# Machine-learning estimates (not first-principles results)

formula	symmetry	method	formation energy [eV/atom]
C<sub>5</sub>H<sub>5</sub>NO<sub>3</sub>S	P2<sub>1</sub>/c	ML-r2SCAN+rVV10	-0.35
ZrNb<sub>2</sub>Ga<sub>2</sub>	P4/mbm	ML-r2SCAN meta-GGA	-0.47